Pr2NiMnO6 (P21/c) by ML-r2SCAN+U and PBEsol+U → high-frequency dielectric constant 7.13
RuPdZnIn (F-43m) by ML-r2SCAN → K0 173 GPa
La₄VGa (No. 2) by ML-r2SCAN → formation energy from the elements -0.13 eV/atom
V₂₄Ga₃Fe₂Au₃ (No. 69) by ML-r2SCAN → formation energy from the elements -0.12 eV/atom
Au3Ta on amorphous SiO2 by ML-r2SCAN (remark: a learned potential made the glass) → unrelaxed work of adhesion 0.12 J m⁻²
Nb(110) on PbF2(111) (fluorite structure) by ML-r2SCAN+rVV10 with HSE06 band edges → n-type Schottky barrier height 2.18 eV
CsRbGeO3 (C2/m), (100) surface, from the bulk band edges by ML-HSE06 → ionization potential (IP) 4.89 eV
amorphous Si63Al32Ca5 oxynitride with 38% N by ML-r2SCAN with HSE06's shift (remark: a learned potential made the glass; this method failed a lab check) → estimated Tauc-plot optical bandgap 5.36 eV
Sr₃Yb₂O₅Br₂ (No. 139) by ML-r2SCAN → estimated Eg 0.60 eV
Nb₅In₃Ge₃BRu₅N (No. 160) by ML-r2SCAN, quasi-harmonic to first order → average linear CTE at 300 K (r2SCAN) 7.0 ×10⁻⁶ K⁻¹
Ra₂AmSbO₆ (No. 166) by ML-r2SCAN → electron band mass 4.4 m_0
MnSO4 (Cmcm) by ML-r2SCAN+U and HSE06 → static relative permittivity 8.0